compound; space group; method; remark; result
amorphous 85HfO2–15MgO (mol%); -; ML-DFT-r2SCAN; a learned potential made the glass; static dielectric constant 18
orthorhombic RbMgGaF6; #74; ML-r2SCAN+rVV10; -; G 39 GPa